According to ML-r²SCAN+U, CrAuSbO6 in P4_2nm, no. 102 (at 300 K) has a median free path (heat carriers) of 55 nm. According to ML-r²SCAN+U, CrRb3O3 in P2_1/c, no. 14 (at 300 K) has a median free path (heat carriers) of 8 nm. According to ML-r²SCAN, ZnNa2Ge2O6 in Fdd2, no. 43 (at 300 K) has a median free path (heat carriers) of 21 nm. At the ML-r²SCAN+rVV10 level, As2Se5 in C2/c, no. 15 (at 300 K) shows a median free path (heat carriers) of 5 nm. At the ML-r²SCAN level, Pb4Lu2O7 in P21 (at 300 K) shows a median free path (heat carriers) of 30 nm. According to ML-r²SCAN, K3NaTa4O8 in P21/m (at 300 K) has a median free path (heat carriers) of 37 nm. According to ML-r²SCAN+rVV10, Hg7MgTe8 in F-43m, no. 216 (at 300 K) has a median free path (heat carriers) of 12 nm. At the ML-r²SCAN level, AuGaBeSe4 in I-4, no. 82 (at 300 K) shows a median free path (heat carriers) of 56 nm. According to ML-r²SCAN, V2Cr2MgO8 in Imm2, no. 44 (at 300 K) has a median free path (heat carriers) of 69 nm. At the ML-r²SCAN level, Ag3Sc15Se16S8 in F-43m, no. 216 (at 300 K) shows a median free path (heat carriers) of 41 nm. According to ML-r²SCAN+U, Mn3OF5 in C2/m, no. 12 (at 300 K) has a median free path (heat carriers) of 14 nm. According to ML-r²SCAN+rVV10, NdTeBr in P2_1/c, no. 14 (at 300 K) has a median free path (heat carriers) of 14 nm. According to ML-r²SCAN+rVV10, Ga2MnTe3O in P1, no. 1 (at 300 K) has a median free path (heat carriers) of 55 nm. According to ML-r²SCAN+U, PbNiSe2O6 in Cmc2_1, no. 36 (at 300 K) has a median free path (heat carriers) of 6 nm. At the ML-r²SCAN+rVV10 level, GaZnAgS3 in Cm, no. 8 (at 300 K) shows a median free path (heat carriers) of 52 nm. At the ML-r²SCAN level, Sr2Sn3O8 in P63mc (at 300 K) shows a median free path (heat carriers) of 39 nm.